| crystal | functional | remark | electron injection barrier [eV] |
|---|---|---|---|
| cubic HfB12 (111) on top of tetragonal SnO2 (110) | ML-r2SCAN+rVV10 with HSE06 band edges | this method failed a lab check | -0.3 |
| hexagonal Ho (10-10) on top of tetragonal Na3PaF8 (001) | ML-r2SCAN+rVV10 with HSE06 band edges | this method failed a lab check; 4f levels left out | 0.5 |
| Fm-3m Au(111) on I4/mmm Ca4As2O(001) | ML-r2SCAN+rVV10 with HSE06 band edges | this method failed a lab check | 0.9 |
| hexagonal SrAg5 (0001) on top of rhombohedral InGaZnO4 (11-20) | ML-r2SCAN+rVV10 with HSE06 band edges | this method failed a lab check | 0.2 |
| fcc Au (100) on top of cubic YNiBi (110) | ML-r2SCAN+rVV10 with HSE06 band edges | this method failed a lab check | 0.2 |
| cubic YSe (100) on top of olivine-type Ca2GeO4 (101) | ML-r2SCAN+rVV10 with HSE06 band edges | this method failed a lab check | 0.3 |
| cubic HfN (100) on top of cubic ZnS (110) | ML-r2SCAN+rVV10 with HSE06 band edges | this method failed a lab check | 1.1 |
| fcc Ag (100) on top of monoclinic NdSe2 (100) | ML-r2SCAN+rVV10 with HSE06 band edges | this method failed a lab check; 4f levels left out | -0.2 |
| hexagonal MoC (11-20) on top of tetragonal MgF2 (100) | ML-r2SCAN+rVV10 with HSE06 band edges | this method failed a lab check | 2.7 |
| WC-type MoP (0001) on top of rhombohedral LaAlO3 (0001) | ML-r2SCAN+rVV10 with HSE06 band edges | this method failed a lab check | 1.3 |
| Im-3m K(111) on P-3m1 SrMg2N2(0001) | ML-r2SCAN+rVV10 with HSE06 band edges | this method failed a lab check | 1.1 |
| R-3m Sb(01-15) on Pnma Bi2S3(100) | ML-r2SCAN+rVV10 with HSE06 band edges | this method failed a lab check | -0.1 |
| C40 NbGe2 (0001) on top of hexagonal MoTe2 (0001) | ML-r2SCAN+rVV10 with HSE06 band edges | this method failed a lab check | 0.3 |
| rock-salt TbAs (100) on top of TiO2 (100) (P4_2/mnm) | ML-r2SCAN+rVV10 with HSE06 band edges | this method failed a lab check; 4f levels left out | 0.4 |
| tetragonal CoPt (001) on top of chalcopyrite ZnSnSb2 (100) | ML-r2SCAN+rVV10 with HSE06 band edges | this method failed a lab check | 0.4 |
| fcc Ag (111) on top of tetragonal PdSe (100) | ML-r2SCAN+rVV10 with HSE06 band edges | this method failed a lab check | 0.2 |
| fcc Pd (100) on top of tetragonal ZnGeP2 (110) | ML-r2SCAN+rVV10 with HSE06 band edges | this method failed a lab check | 1.1 |
| rhombohedral HgIn (01-12) on top of orthorhombic Sb2Se3 (100) | ML-r2SCAN+rVV10 with HSE06 band edges | this method failed a lab check | 0.1 |
| P63mc Ru7B3(11-20) on P2/c MgWO4(010) | ML-r2SCAN+rVV10 with HSE06 band edges | this method failed a lab check | 0.7 |
| bcc Mo (110) on top of cubic C (100), lattice match 2 | ML-r2SCAN+rVV10 with HSE06 band edges | this method failed a lab check | 4.2 |
| fcc Cu (110) on top of rock-salt MgO (100), lattice match 2 | ML-r2SCAN+rVV10 with HSE06 band edges | this method failed a lab check | 3.2 |
| bcc Cr (100) on top of cubic MgSe (100) | ML-r2SCAN+rVV10 with HSE06 band edges | this method failed a lab check | 0.0 |
| cubic AuZn (100) on top of vacancy-ordered double perovskite Cs2ZrCl6 (100) | ML-r2SCAN+rVV10 with HSE06 band edges | this method failed a lab check | 1.2 |
| B2 PrMg (110) on top of hexagonal MoSe2 (0001) | ML-r2SCAN+rVV10 with HSE06 band edges | this method failed a lab check; 4f levels left out | 0.5 |